Estimates, from a fitted model

Columns: ML-estimated bandgap [eV]; ML-estimated bulk modulus B [GPa]; ML-estimated formation enthalpy [eV per atom]; ML-estimated thermal conductivity k [W/m·K]; ML-estimated volume per atom [Å³]
Cu₁.₁Pt₀.₈₃Er₀.₀₅₆Tm₀.₀₈₄Bi₀.₉₇Se₂.₉₆, 0.70 50 -0.44 0.64 23
Cl₄HgRb₂, 3.8 13.5 -1.64 0.62 33
Y2Zr3Ni3Se12, 0.57 59 -1.32 1.3 22
Na0.3Li0.7SrP, 1.9 44.6 -1.06 2.4 23
Ga0.938In0.062P0.05Sb0.95 (F-43m), 0.68 57 -0.21 7.9 28
Ag₅CsP₂S₈, 2.6 37.7 -0.46 0.26 23
Ni₂O₈Sn₃, 2.8 181 -1.73 9 11.4
FeSe0.6S0.4, 0.8 38.8 -0.43 4.2 17.9
Gd₂O₇Ta₂, 2.5 178 -3.42 3.4 12.8
CsLaGeS3.84Se0.16, 3.4 23.9 -1.54 0.8 29
La0.6Sr1.4EuO4, 3.5 101 -3.38 2.1 16.1
Zr₀.₆Ti₀.₄S₃ (P2₁/m), 1.5 46.6 -1.47 3.4 19.5
HfLa₂OSe₄, 1.4 73 -2.41 1.3 23
Ba₃Cs₂Se₄, 3.3 24.5 -1.99 0.78 39
NaInS₁.₇Se₀.₃, 2.8 44.7 -1.06 1.3 22
Ag2CdGe2S6, 2.4 40.7 -0.44 0.54 22
Ir₀.₁₃₄Rh₀.₅₃₆Se₂, 0.63 95 -0.43 2.7 19.6
K₂PS₂.₉₇O₀.₀₃, 3.6 18.0 -1.14 1.0 27
Mo₀.₃₈W₀.₆₂S₂ (P6₃/mmc), 2.0 55 -0.94 80 17.8
Er₂S₄Zn (Fd-3m), 2.5 76 -1.94 2.8 23
Sb₂Cu₀.₉₈K₀.₀₂S₅Te, 1.2 30.4 -0.21 1.1 24
Tb2Se3, 1.8 75 -2.11 1.4 25
Ba2YTa0.5Nb0.5O6, 3.9 146 -3.46 2.6 15.0
K₀.₀₈Cs₀.₉₂HgBr₃, 2.9 20.9 -1.21 0.35 37
Na₀.₉₅Li₀.₀₅F, 10.9 48.0 -2.99 10 12.3
Cd₄CsNd₅Se₁₂, 2.0 43.9 -1.58 0.73 28
EuSbKSe3 (Pnma), 1.3 25.1 -1.28 0.80 31
KBaAl5O9, 5.8 88 -3.33 2.7 13.8
Si₀.₈Sn₀.₂O₂ (P4₂/mnm), 6.6 274 -2.82 24 8.7
NbO₆RhSr₂, 1.9 170 -2.71 3.3 12.5
AsPZn, 1.5 57 -0.30 4.0 21
O₀.₈Se₀.₂, 4.0 10.4 -0.20 3.3 16.2